# Surrogate-model predictions for materials that may not exist

Task: estimate the ML-r²SCAN+rVV10 result for the (40-1) surface of Ba3AlTlSe5 (space group Cm).
Answer: ionization potential 4.50 eV

Task: estimate the ML-r²SCAN result for a (0 1 0)-oriented surface of orthorhombic ScOF (space group Pmn21).
Answer: ionization potential 7.77 eV

Q: What does ML-r²SCAN give for a (1 0 0)-oriented surface of monoclinic Pt2Si2SeS (space group P21)?
A: The ionization potential is 5.73 eV.

Task: estimate the ML-r²SCAN result for a (1 1 0)-oriented surface of triclinic Al8Zn3Ga4Te21 (space group P-1).
Answer: ionization potential 5.44 eV

Q: What does ML-r²SCAN give for a (0 1 0)-oriented surface of monoclinic Li6InN3 (space group Cc)?
A: The ionization potential is 3.37 eV.

Task: estimate the ML-r²SCAN+rVV10 result for a (0 0 1)-oriented surface of monoclinic Ba2GeP2 (space group P21/c).
Answer: ionization potential 3.07 eV

Q: What does ML-r²SCAN+U give for the (21-1) surface of Sc2FeGaO6 (space group P21/c)?
A: The ionization potential is 6.34 eV.

Q: What does ML-r²SCAN give for a (0 2 1)-oriented surface of orthorhombic Ca4SnAs4 (space group P212121)?
A: The ionization potential is 3.65 eV.

Task: estimate the ML-r²SCAN+rVV10 result for a (1 0 2)-oriented surface of tetragonal ZnB2SiN4 (space group I-42m).
Answer: ionization potential 5.66 eV

Q: What does ML-r²SCAN+rVV10 give for a (0 1 0)-oriented surface of monoclinic Li2HfTe3 (space group C2/m)?
A: The ionization potential is 5.21 eV.

Q: What does ML-r²SCAN give for a (11-20)-oriented surface of rhombohedral Mg17Zr2In3N17 (space group R-3)?
A: The ionization potential is 3.52 eV.

Task: estimate the ML-GGA-PBEsol result for a (0 1 0)-oriented surface of orthorhombic CuCdVO4 (space group Cmcm).
Answer: ionization potential 5.66 eV

Q: What does ML-r²SCAN+rVV10 give for a (0 1 0)-oriented surface of monoclinic HgZn2Te3 (space group Cc)?
A: The ionization potential is 5.33 eV.

Task: estimate the ML-r²SCAN result for a (10-17)-oriented surface of rhombohedral Ba3AgIO7 (space group R-3).
Answer: ionization potential 3.83 eV

Q: What does ML-r²SCAN give for the (010) surface of NaBa4YIn4O12 (space group Cmmm)?
A: The ionization potential is 4.49 eV.

Q: What does ML-r²SCAN+rVV10 give for a (1 0 3)-oriented surface of tetragonal ZnAl2TiN4 (space group I-42m)?
A: The ionization potential is 4.90 eV.